Estimated by a model fitted to DFT

estimated r²SCAN+rVV10 gives R-3m Ti8C5(01-12) on Fm-3m SrCl2(111) (remark: this method failed a lab check: work of separation) an ideal work of separation of 0.46 J m-2. estimated r²SCAN+rVV10 predicts that a bct In(001)/hexagonal SrP(10-10) junction (remark: this method failed a lab check: work of separation) has an ideal work of separation of 1.15 J m-2. estimated r²SCAN+rVV10 gives a tetragonal TaMoN(001)/orthorhombic MgB<sub>4</sub>(100) junction (remark: this method failed a lab check: work of separation) an ideal work of separation of 1.19 J m-2. estimated r²SCAN+rVV10 gives the Ag(001)–Ta<sub>2</sub>C(01−12) interface (remark: this method has passed no lab check, and failed one on pairs that react) an ideal work of separation of 2.61 J m-2.